Estimates, from a fitted model

Each compound, then its ML-estimated Debye temperature [K]
Cd$_3$Ir$_5$: 250
BaLi$_2$SnS$_2$Te$_2$: 210
SrCo$_2$: 240
YRh$_3$: 300
LaPt$_{0.4}$Si$_{1.6}$: 350
Rh$_{1.08}$Sn$_{0.1}$Si$_{0.9}$: 430
Zn$_2$SiPd$_3$: 300
Pd$_{0.85}$Os$_{0.15}$: 300